Estimated by a model fitted to DFT

surrogate r2SCAN+rVV10 predicts that RbHoSe2(0001) (R-3m) covered by Ho2O2Se(0001) (P-3m1) has an interfacial work of separation of 0.2 J m⁻².
surrogate r2SCAN+rVV10 predicts that Fm-3m Ag(100) on I-42d CuAlSe2(110) (remark: this method failed a lab check: work of separation) has an interfacial work of separation of 0.9 J m⁻².
surrogate r2SCAN+rVV10 predicts that I4/mmm WSi2(101) on P63/mmc Hf(0001) has an interfacial work of separation of 4.5 J m⁻².
surrogate r2SCAN+rVV10 predicts that Sr2TiO4(001) (I4/mmm) covered by NbN(10-12) (P-6m2) (remark: this method failed a lab check: work of separation) has an interfacial work of separation of 1.9 J m⁻².
surrogate r2SCAN+rVV10 gives Li(110) (Im-3m) covered by LaNi2(110) (Fd-3m) an interfacial work of separation of 1.5 J m⁻².
surrogate r2SCAN+rVV10 predicts that InP(100) (F-43m) covered by KLaO2(10-14) (R-3m) has an interfacial work of separation of 0.8 J m⁻².
surrogate r2SCAN+rVV10 gives Pmn21 WTe2(001) on P21/m TaSe3(10-1) an interfacial work of separation of 0.3 J m⁻².
surrogate r2SCAN+rVV10 gives Ir3Si(001) (I4/mcm) covered by Bi4Se3(0001) (R-3m) an interfacial work of separation of 2.2 J m⁻².
surrogate r2SCAN+rVV10 predicts that Pnma LaLuO3(100) on P-3m1 Ba3MgNb2O9(11-20) has an interfacial work of separation of 2.1 J m⁻².
surrogate r2SCAN+rVV10 predicts that Ta(110)/ZrO2(111) (baddeleyite type) (remark: this method failed a lab check: a work of adhesion's change between two substrates) has an interfacial work of separation of 2.3 J m⁻².
surrogate r2SCAN+rVV10 predicts that Ac(111) (Fm-3m) covered by Hf5Ge3(0001) (P63/mcm) has an interfacial work of separation of 2.2 J m⁻².
surrogate r2SCAN+rVV10 predicts that Cu3TaSe4(110) (P-43m) covered by CaSnO3(001) (Pnma) has an interfacial work of separation of 1 J m⁻².
surrogate r2SCAN+rVV10 gives Na(110)/anti-anatase-structured Mo2N(101) (remark: this method has passed no lab check, and failed one on pairs that react) an interfacial work of separation of 1.5 J m⁻².
surrogate r2SCAN+rVV10 gives BaZnO2(10-10) (P3121) covered by BeTe(110) (F-43m) an interfacial work of separation of 1.5 J m⁻².
surrogate r2SCAN+rVV10 predicts that CoGa3(100) (P42/mnm) covered by W(100) (Im-3m) has an interfacial work of separation of 4.4 J m⁻².
surrogate r2SCAN+rVV10 predicts that Ni3Se2(11-20) (R32) covered by NdB6(111) (Pm-3m) has an interfacial work of separation of 2.4 J m⁻².